Approximate values from a learned model for possibly hypothetical materials

Sn2TeS6(10-11) surface (P-31m)
functional: ML-r2SCAN+rVV10
surface energy γ: 0.31 J/m²

Mg2ZrFe9(0001) surface (R-3m)
functional: ML-r2SCAN
surface energy γ: 1.93 J/m²

Ca3Mg4ZnB8O24(11-3) surface (P2_1/c)
functional: ML-r2SCAN
surface energy γ: 0.94 J/m²

Th2OsSn(111) surface (Fm-3m)
functional: ML-r2SCAN+rVV10
surface energy γ: 1.11 J/m²

Li4Mo4N7(01-18) surface (R3m)
functional: ML-r2SCAN
surface energy γ: 1.93 J/m²

YIn2BiO6 (R-3m), (10-11) surface
functional: ML-r2SCAN
surface energy γ: 0.77 J/m²

Ta6C3Ti(11-23) surface (R3)
functional: ML-r2SCAN+rVV10
surface energy γ: 3.11 J/m²

Mg3Al2CrTe3O6(001) surface (Pm)
functional: ML-r2SCAN
surface energy γ: 0.36 J/m²